Surrogate-model predictions

polar orthorhombic HfO2 in #29, S-Zr pair (SO–ZrHf) by estimated HSE06 -> E_bind (positive = bound) for (S(O)-Zr(Hf))^{6+} from S(O)^{6+} + Zr(Hf)^{0} 0.03 eV